Estimated by a model fitted to DFT

rutile TiO2 (P42/mnm), Hf on Ti's site next to Mg on Ti's site / ML-predicted HSE06 / complex binding energy (energy cost of separating the pair) for (Hf_Ti–Mg_Ti)^2- formed from Hf_Ti^0 + Mg_Ti^2-: -0.05 eV
wurtzite ZnO (P6_3mc, #186), V_O-Y_Zn / surrogate HSE06 / complex binding energy (energy cost of separating the pair) for EF at the VBM: -1.09 eV
InGaZnO4 (P2/m, #10), Te_O-Ta_Zn, an ordered alloy / ML-HSE06 / complex binding energy (energy cost of separating the pair) for EF at midgap: 0.18 eV
zincblende GaSb, W_Ga-C_Sb / ML-estimated HSE06 / complex binding energy (energy cost of separating the pair) for (C_Sb–W_Ga)^- formed from C_Sb^- + W_Ga^0: 0.23 eV
4H-SiC, Ni_i-O_C / surrogate HSE06 (remark: shallow levels aren't counted) / (0/−) acceptor level above the valence band: 2.93 eV
c-BN, F_i-In_B / ML-estimated HSE06 / complex binding energy (energy cost of separating the pair) for (In_B–F_i)^- formed from In_B^0 + F_i^-: 0.69 eV
cubic Y2O3, W_Y-Nb_Y / surrogate HSE06 (remark: shallow levels aren't counted) / (+/0) donor level above the valence band: 4.34 eV
monoclinic HfO2 (P21/c), interstitial Co next to interstitial Co / surrogate HSE06 / complex binding energy (energy cost of separating the pair) for neutral pair from neutral constituents: 0.4 eV
wurtzite AlN (P6_3mc, #186), Li_i-Mn_Al / ML-predicted HSE06 (remark: shallow levels aren't counted) / (2+/+) double donor level above the valence band: 0.7 eV
wurtzite BeO, diffusion of interstitial B, charge state +1 / ML-r2SCAN / migration barrier: 1.13 eV
rutile GeO2 (P4_2/mnm, #136), In_Ge-Ba_Ge / ML-predicted HSE06 / complex binding energy (energy cost of separating the pair) for (Ba_Ge–In_Ge)^+ formed from Ba_Ge^+ + In_Ge^0: 0.99 eV
corundum Al2O3, diffusion of interstitial Zn, charge state 0 / ML-r2SCAN / migration barrier: 1.42 eV